1. amorphous Si57Zr43 oxynitride with 45% N: ML-r2SCAN+rVV10 (remark: a learned potential made the glass) density 4.05 g/cm³
2. a-In0.15Sb0.06S0.79: ML-r2SCAN+rVV10 (remark: a learned potential made the glass) density 3.19 g/cm³
3. a-Fe0.64Hf0.19B0.04P0.13: ML-r²SCAN (remark: a learned potential made the glass) density 9.25 g/cm³
4. a-SiMgBOxNy (Si:Mg:B = 53:30:17, O:N = 59:41): ML-r2SCAN+rVV10 (remark: a learned potential made the glass) density 2.70 g/cm³
5. amorphous Si60Mg40 oxynitride with 54% N: ML-r2SCAN+rVV10 (remark: a learned potential made the glass) density 2.89 g/cm³
6. a-Nb0.53Si0.47O2.265: ML-r2SCAN+rVV10 (remark: a learned potential made the glass) density 3.23 g/cm³
7. a-Fe0.57Co0.38Y0.05: ML-r²SCAN (remark: a learned potential made the glass) density 7.77 g/cm³
8. a-SiAlZrBOxNy (Si:Al:Zr:B = 50:37:9:4, O:N = 52:48): ML-r2SCAN+rVV10 (remark: a learned potential made the glass) density 3.18 g/cm³